Estimates for ideal, clean interfaces

| Formula | Theory | Remark | Work of separation [J/m²] |
|---|---|---|---|
| YB6(111) (calcium hexaboride type) covered by Pt(111) | ML-predicted r2SCAN+rVV10 | this method has passed no lab check, and failed one on pairs that react | 3.6 |
| Bi2O2Te(101) on a LuPO4(100) substrate | ML-predicted r2SCAN+rVV10 | - | 0.4 |
| Nb3Te(111) on an Y2C(0001) substrate | ML-predicted r2SCAN+rVV10 | - | 2.2 |
| Co2Si(100) on an YB4(001) substrate | ML-predicted r2SCAN+rVV10 | - | 4.1 |
| Pm-3m TiIr3(110) on Pm-3m TlCl(110) | ML-predicted r2SCAN+rVV10 | this method failed a lab check: work of separation | 1.7 |
| Cu3Al(100) on a RbLuS2(10-14) substrate | ML-predicted r2SCAN+rVV10 | this method failed a lab check: work of separation | 0.7 |
| MgPd(110) on a Ba3SnO(110) substrate | ML-predicted r2SCAN+rVV10 | - | 1 |
| TiB2(10-12) on a TaAs(001) substrate | ML-predicted r2SCAN+rVV10 | - | 4.1 |
| Co2MnGa(100) on a Na2O(110) substrate | ML-predicted r2SCAN+rVV10 | this method failed a lab check: work of separation | 1.9 |
| I41/amd Mo2N(001) on Fm-3m Cu(110) | ML-predicted r2SCAN+rVV10 | - | 2.9 |
| V5Si3(100) on a Ca3BiN(100) substrate | ML-predicted r2SCAN+rVV10 | this method failed a lab check: work of separation | 2.6 |
| Fd-3m LiGa(111) on Fm-3m Ar(111) | ML-predicted r2SCAN+rVV10 | this method failed a lab check: work of separation | 0.1 |
| Cu(111) on a NbP(103) substrate | ML-predicted r2SCAN+rVV10 | - | 2.9 |
| LiF(001) (rock salt type) covered by RuAl(110) | ML-predicted r2SCAN+rVV10 | this method failed a lab check: a work of adhesion's change between two substrates | 0.4 |
| hexagonal Co(0001) on a Ti2AlN(0001) substrate | ML-predicted r2SCAN+rVV10 | - | 5.2 |
| Fm-3m Rh(110) on Cmcm Fe3Al2Si4(021) | ML-predicted r2SCAN+rVV10 | - | 4.9 |